# Estimates from a network trained on simulations for materials that may not exist (not calculations)

Mg<sub>2</sub>Ir<sub>2</sub>Ge (011) [Immm] by ML-DFT-r2SCAN => surface formation energy 1.39 J m-2
Ca<sub>3</sub>Al<sub>4</sub> (123) [Immm] by ML-DFT-r2SCAN => surface formation energy 0.78 J m-2
SbIn<sub>4</sub>P<sub>3</sub> (111) [Pm-3m] by ML-r2SCAN+rVV10 => surface formation energy 0.56 J m-2
NbCo3Zn2 [P-3m1], (10-13) surface by ML-r2SCAN+rVV10 => surface formation energy 2.55 J m-2
C<sub>7</sub>H<sub>8</sub>BNO<sub>2</sub> (101) [P2<sub>1</sub>2<sub>1</sub>2<sub>1</sub>] by ML-DFT-r2SCAN => surface formation energy 0.12 J m-2
Sr<sub>3</sub>La<sub>3</sub>Y<sub>2</sub>Zn<sub>3</sub>Si<sub>8</sub> (10-11) [P-31m] by ML-DFT-r2SCAN => surface formation energy 1.01 J m-2
K2ZnTiSe4 [I-42m], (102) surface by ML-DFT-r2SCAN => surface formation energy 0.29 J m-2
Ti3AlCuSi4 [I41/amd], (101) surface by ML-DFT-r2SCAN => surface formation energy 1.76 J m-2
β-beryllium chloride (101) by ML-r2SCAN+rVV10 => surface formation energy 0.26 J m-2
LaZr<sub>4</sub>Ir<sub>3</sub> (20-23) [P6<sub>3</sub>/mmc] by ML-r2SCAN+rVV10 => surface formation energy 1.82 J m-2
InCu6Te4 [I4/mmm], (103) surface by ML-DFT-r2SCAN => surface formation energy 0.20 J m-2
Li<sub>3</sub>Ta<sub>3</sub>Ti<sub>9</sub>AlN<sub>8</sub> (0001) [P6/mmm] by ML-DFT-r2SCAN => surface formation energy 0.55 J m-2